Surrogate-model predictions

SiC (P63mc), P migration by the interstitial mechanism, 4H, charge +5 | ML-HSE06 | migration barrier 2.96 eV
wurtzite GaN, nearest-neighbor pair of an oxygen interstitial and a S_N substitution | surrogate HSE06 (remark: shallow levels aren't counted) | +1/-1 level, VBM-referenced 2 eV
InGaZnO4 (P2/m), Ba atom occupying an In site next to Ga substituting for Zn, an ordered alloy | surrogate HSE06 | binding energy of the complex formed via Ba_In(0) + Ga_Zn(+1) → Ba_In–Ga_Zn(+1) 0.12 eV
tungstenite (WS2) (P63/mmc), Nb_W-Zr_W complex | surrogate HSE06 | fixed-charge binding energy for Nb_W(-1) + Zr_W(-2) → Nb_W–Zr_W(-3) -1.13 eV